# Estimates from a network trained on simulations for materials that may not exist (not calculations)

Within ML-r2SCAN+rVV10, Sr₃NbSb₃O (Pnma, #62) is found to have an average LTC at 300 K excluding isotope scattering, from r2SCAN Boltzmann transport calculations of 2.47 W/m·K. BeSiSb₂ (Pmma, #51) was studied in ML-r2SCAN+rVV10, where its average LTC at 300 K excluding isotope scattering, from r2SCAN Boltzmann transport calculations equals 54 W/m·K. Within ML-r2SCAN meta-GGA, Na₃YSc₂S₆ (C2/m, #12) (at 300 kelvin) is found to have a lattice thermal conductivity without isotope scattering of 3.6 W/m·K. Within ML-r2SCAN+rVV10, Ca₅GeP₂ (C2/c, #15) (temperature: 300) is found to have an average LTC at 300 K excluding isotope scattering, from r2SCAN Boltzmann transport calculations of 1.65 W/m·K. ScPdAs (F4̄3m, #216) (at 300 kelvin) was studied in ML-r2SCAN+rVV10, where its lattice thermal conductivity without isotope scattering equals 11.9 W/m·K. Sb₂O₂(SO₄) (C2/c, #15) (at 300 kelvin) was studied in ML-r2SCAN meta-GGA, where its lattice thermal conductivity without isotope scattering equals 1.16 W/m·K. Within ML-r2SCAN meta-GGA, Sr2LaCoO5 (Ccce) (temperature: 300) is found to have an average LTC at 300 K excluding isotope scattering, from r2SCAN Boltzmann transport calculations of 2.68 W/m·K. Within ML-r2SCAN meta-GGA, BiGaTeO₆ (P321, #150) (temperature: 300) is found to have an average LTC at 300 K excluding isotope scattering, from r2SCAN Boltzmann transport calculations of 4.2 W/m·K. Within ML-r2SCAN+rVV10, Tl₂BeGeS₄ (I4̄2m, #121) is found to have an average LTC at 300 K excluding isotope scattering, from r2SCAN Boltzmann transport calculations of 0.87 W/m·K. HfTaO3N (P6322) was studied in ML-r2SCAN meta-GGA, where its average LTC at 300 K excluding isotope scattering, from r2SCAN Boltzmann transport calculations equals 7.3 W/m·K. Cs₂BrCl₅ (P2₁/m, #11) (at 300 kelvin) was studied in ML-r2SCAN+rVV10, where its lattice thermal conductivity without isotope scattering equals 0.50 W/m·K. Within ML-r2SCAN+rVV10, LaY₇Bi₈Te₂₄ (P1, #1) is found to have an average LTC at 300 K excluding isotope scattering, from r2SCAN Boltzmann transport calculations of 0.98 W/m·K. Within ML-r2SCAN+rVV10, Tl₄Si₂Te₅Se (P1̄, #2) is found to have an average LTC at 300 K excluding isotope scattering, from r2SCAN Boltzmann transport calculations of 0.256 W/m·K. Within ML-r2SCAN+rVV10, RbLiZrS₃ (P2₁/m, #11) (at 300 kelvin) is found to have a lattice thermal conductivity without isotope scattering of 2.00 W/m·K. Within ML-r2SCAN meta-GGA, Ba₂O(SO₄) (Ibam, #72) (at 300 kelvin) is found to have a lattice thermal conductivity without isotope scattering of 1.20 W/m·K. Lu3GdO6 (Ia-3) was studied in ML-r2SCAN meta-GGA, where its average LTC at 300 K excluding isotope scattering, from r2SCAN Boltzmann transport calculations equals 11.2 W/m·K. zinc hexafluorozirconate (P1̄, #2) (at 300 kelvin) was studied in ML-r2SCAN+U, where its lattice thermal conductivity without isotope scattering equals 1.89 W/m·K. Within ML-r2SCAN+U, Ra₃Mn₄Si₃O₁₂Te (P4̄3n, #218) (at 300 kelvin) is found to have a lattice thermal conductivity without isotope scattering of 1.61 W/m·K. Within ML-r2SCAN meta-GGA, Ba₄Nb₂O₉ (P3̄m1, #164) (at 300 kelvin) is found to have a lattice thermal conductivity without isotope scattering of 1.30 W/m·K. iron diphosphide (Pnnm, #58) (at 300 kelvin) was studied in ML-r2SCAN meta-GGA, where its lattice thermal conductivity without isotope scattering equals 79 W/m·K. Within ML-r2SCAN meta-GGA, GaO(OH) (Pmn21) (at 300 K) is found to have a lattice thermal conductivity without isotope scattering of 13.2 W/m·K. RbTlZnGeTe₄ (C2/c, #15) (temperature: 300) was studied in ML-r2SCAN meta-GGA, where its average LTC at 300 K excluding isotope scattering, from r2SCAN Boltzmann transport calculations equals 0.247 W/m·K. WMoSe₂S₂ (P6̄m2, #187) (at 300 kelvin) was studied in ML-r2SCAN meta-GGA, where its lattice thermal conductivity without isotope scattering equals 67 W/m·K. Within ML-r2SCAN meta-GGA, K₂ScIO₆ (Pccn, #56) (at 300 kelvin) is found to have a lattice thermal conductivity without isotope scattering of 3.7 W/m·K. Within ML-r2SCAN meta-GGA, Y₃ScO₆ (Ibca, #73) is found to have an average LTC at 300 K excluding isotope scattering, from r2SCAN Boltzmann transport calculations of 8.5 W/m·K. Within ML-r2SCAN+U, PdCrSbO₆ (P4₂nm, #102) (at 300 kelvin) is found to have a lattice thermal conductivity without isotope scattering of 31.1 W/m·K. Within ML-r2SCAN+rVV10, Tl₃InAt₄ (I4/mmm, #139) (temperature: 300) is found to have an average LTC at 300 K excluding isotope scattering, from r2SCAN Boltzmann transport calculations of 0.46 W/m·K. Within ML-r2SCAN meta-GGA, CeHfNi₂Pb₂ (I4̄2d, #122) (temperature: 300) is found to have an average LTC at 300 K excluding isotope scattering, from r2SCAN Boltzmann transport calculations of 5.2 W/m·K. ScMo₂O₇F (P6₃/m, #176) (at 300 kelvin) was studied in ML-r2SCAN meta-GGA, where its lattice thermal conductivity without isotope scattering equals 1.89 W/m·K. mercury tetraborate (Pmn2₁, #31) was studied in ML-r2SCAN meta-GGA, where its average LTC at 300 K excluding isotope scattering, from r2SCAN Boltzmann transport calculations equals 7.2 W/m·K. CaMg₆NiO₈ (P4/mmm, #123) (at 300 kelvin) was studied in ML-r2SCAN+U, where its lattice thermal conductivity without isotope scattering equals 17.1 W/m·K. Within ML-r2SCAN+rVV10, NaAl₃InAgTe₆ (P1̄, #2) is found to have an average LTC at 300 K excluding isotope scattering, from r2SCAN Boltzmann transport calculations of 0.48 W/m·K.